Within ML-r²SCAN+rVV10, Co(0001)/B-terminated NbB₂(0001) (aluminium diboride structure) (remark: this method failed a lab check) is found to have a work of separation of 4.35 J/m².
Ag₃Ca₃Ga₄Mo₃Zn₃ in Cmcm was studied in ML-DFT (r2SCAN), where its shear modulus equals 41.2 GPa.
V(110) on SiO2(001) (α-cristobalite structure) was studied in ML-r²SCAN+rVV10 with HSE06 band edges, where its electron barrier equals 2.88 eV.
Within ML-DFT (r2SCAN), InPdSn in F4̄3m is found to have a bulk modulus of 92 GPa.
Within ML-DFT (r2SCAN), the (001) surface of Y2Au2In3 in C2/m is found to have a work function of 4.06 eV.
The Zn–Ti antisite pair in TiZn in P4/nmm (charge: 0) was studied in ML-DFT (r2SCAN), where its energy to exchange two nearby atoms equals 1.44 eV.
The (302) surface of Ca2YScAl6Pd2 in Pnma was studied in ML-DFT (r2SCAN), where its work function equals 3.59 eV.
A P-site vacancy in As₂F₁₀H₃₀N₁₅P₃ in Cm was studied in ML-r²SCAN+rVV10 with HSE06 band edges (remark: further charges may be stable), where its transition level above valence band (0/-1) equals 2.85 eV.
Within ML-DFT (r2SCAN), CLa₆Mg₂₃ in P6̄m2 is found to have a shear modulus of 19.5 GPa.
Within ML-r²SCAN+rVV10, SiI2 in R-3m is found to have a shear modulus of 11.2 GPa.
P and H on each other's sites in CsZn2HP2O8 in Cmce (charge: 0) was studied in ML-DFT (r2SCAN), where its energy to exchange two nearby atoms equals 4.75 eV.
Within ML-r²SCAN+U+rVV10, Al₃Cr₁₂S₈Se₁₆Si₃ in P4/mmm is found to have an energy of formation of -0.80 eV/atom.
AuGe2 in Pbca was studied in ML-r²SCAN, quasi-harmonic to first order, where its mean linear thermal expansion at 300 K by r2SCAN equals 12.2 10⁻⁶/K.
Within an ML model of a dielectric-dependent hybrid+SOC, the interface of NaTaO₃ with KTaₓNb₁₋ₓO₃ (x = 0.75), pseudomorphic on Ba₀.₅Pb₀.₅TiO₃(001) (remark: this method failed a lab check) is found to have a hole barrier from the first layer into the second of -0.07 eV.
ZnCu4Si2Hg5Te5S7 in C2 was studied in ML-DFT (r2SCAN), where its electronic permittivity equals 10.7.
rutile IrO₂(100) on top of perovskite CaSnO₃(001) was studied in ML-r²SCAN+rVV10 (remark: this method failed a lab check), where its work of separation equals 3.07 J/m².
Within an ML model of the study of adsorption in HSE06+D4 (starting from r²SCAN's structures), the (0001) surface of Ti in P6₃/mmc is found to have an adsorption energy of Cl by HSE06+D4 of -3.10 eV.
Within ML-r²SCAN+rVV10, the (100) surface of CsSSe in C2 is found to have a surface energy of 0.23 J/m2.
The (110) surface of NNd₃Zn in Pm3̄m was studied in ML-DFT (r2SCAN), where its work function equals 2.37 eV.
Within an ML model of a dielectric-dependent hybrid+SOC, Sr0.5Pb0.5ZrO3/LaAl0.75Sc0.25O3 on PbTiO3(001) (remark: this method failed a lab check) is found to have a hole barrier from the first layer into the second of 0.95 eV.
Within ML-r²SCAN with hybrid band edges, an a-Ge₀.₈Sc₀.₂O₁.₃₈N₀.₃₅/GaN stack (remark: a learned potential made the glass; this method failed a lab check) is found to have an electron barrier of 1.00 eV.
Within ML-r²SCAN+rVV10 with HSE06 band edges, orthorhombic Ag₂O₃(010) deposited on triclinic In₄Sn₃O₁₂(001) is found to have a valence offset (film less substrate) of 0.48 eV.
Within ML-r²SCAN+rVV10, AsZr₂ in P3̄m1 is found to have a shear modulus of 60 GPa.
Within ML-RPBE, the (211) surface of Nb₃Ti in Pm3̄n is found to have an adsorption energy of H by RPBE of -0.88 eV.
ordered Li₂MgGa₀.₅Al₀.₅ in P4̄m2 was studied in ML-DFT (r2SCAN), where its phonon-limited resistivity at 300 K equals 8.8 μΩ cm.
MoNi₃ on a c-BN(001) substrate was studied in ML-DFT (r2SCAN), where its interface energy equals 4.19 J/m².
Within ML-DFT (r2SCAN), O₈SrTa₄ in P3 is found to have a shear modulus of 94 GPa.
A dilute Ir impurity in Rh was studied in ML-DFT (r2SCAN), where its heat of solution from its element equals -0.02 eV.
Within ML-DFT (r2SCAN), the (112) surface of ordered SrGa₂Sn₀.₅Ge₁.₅ in P4̄m2 is found to have a surface energy of 0.49 J/m2.
Within ML-r²SCAN+U, a neutral O-site vacancy in La₄Mg₃O₁₀ in Cmce (O-rich) is found to have a defect formation energy of 0.88 eV.
Within ML-DFT (r2SCAN), ScZrZn4 in F-43m is found to have an estimated band gap of 0.00 eV.
Within ML-HSEsol, As₄Ba₃Ga₂ in Pnma is found to have a static permittivity of 19.2.